Surrogate-model predictions

According to estimated r2SCAN, Nb migration by the interstitial mechanism in Si3N4 in P63/m (β-phase, charge +2) has a kinetic barrier to long-range diffusion of 1.23 eV.

According to ML-predicted HSE06, Nb on Be moving with a neighbouring V_Be with charge +1 in BeO (wurtzite) has a long-range migration barrier of 2.68 eV.

According to ML-r2SCAN, the -4 state of vacancy-assisted Ti on Ga sites (with V_Ga) in GaSb in F-43m (zinc-blende) has a migration barrier of 1.95 eV.

At the estimated DFT (r2SCAN) level, interstitial vanadium diffusion in tetragonal zirconium oxide (charge state +2) shows a migration barrier of 2.52 eV.

At the ML-HSE06 level, interstitial Bi [+1] in SiO2 (α-quartz) shows a migration barrier of 0.56 eV.

According to ML-predicted HSE06, Na_Si with a neighbouring V_Si in charge state +1 in SiC in F-43m (3C) has a hopping barrier for long-range diffusion of 5.7 eV.

At the ML-estimated r2SCAN level, S interstitial in charge state 0 in SnO2 in P42/mnm (rutile) shows a migration energy of 0.75 eV.

At the ML-estimated HSE06 level, Pt migration by the interstitial mechanism in BN in F-43m (zinc-blende, charge 0) shows a diffusion barrier of 1.46 eV.